These calculated values have been blurred a little, so none is exact.

The table lists the approximate r2SCAN transition level above valence band (+4/+2) for the Mo_In–N_O center in bixbyite diindium trioxide (Ia-3, cubic) (remark: the host may rearrange around Mo_In–N_O(+4)) as about -0.39 eV.
Turning to vacancy-mediated tantalum diffusion on the titanium sublattice in hcp titanium, the approximate r2SCAN activation energy of diffusion amounts to 2.98 eV.
Evaluating the vacancy formation energy for Mo migration by the vacancy mechanism in Ni (Fm-3m, fcc, on Ni's site, paired with a vacancy of Ni) with approximate r2SCAN gives 1.4 eV.
Approximate HSE06 | S incorporated on As or P sites at the In0.5Al0.5As/InP(001) heterojunction interface (1.43×10¹⁴ cm⁻²) | partition energy (inside In0.5Al0.5As less inside InP) | 0.0 eV
For interstitial hydrogen at the interface of Si0.5Ge0.5 grown on (111)-oriented silicon (1.95×10¹⁴ cm⁻²) (remark: the alloy is an ordered stand-in), approximate r2SCAN gives the segregation energy (from the interior of Si) as 0.0 eV.
